Estimates from a network trained on simulations for materials that may not exist:

Calculations on Ca2LaSbO6 (P2_1/c) with ML-r2SCAN meta-GGA yield a position of the strongest infrared absorption band of 377 cm⁻¹.
Calculations on Sr2BiNbSe6 (P2_1/c) with ML-r2SCAN meta-GGA yield a position of the strongest infrared absorption band of 110 cm⁻¹.